{"compound": "Fe impurity in Al at T = 400 K", "method": "ML-DFT-r2SCAN", "intergranular segregation free energy [eV]": -0.4}
{"compound": "I impurity in Al at T = 800 K", "method": "ML-DFT-r2SCAN", "intergranular segregation free energy [eV]": -1.8}
{"compound": "Au in Cu at 900 K", "method": "ML-DFT-r2SCAN", "intergranular segregation free energy [eV]": -0.3}
{"compound": "N in Mo at 400 K", "method": "ML-DFT-r2SCAN", "intergranular segregation free energy [eV]": -2.2}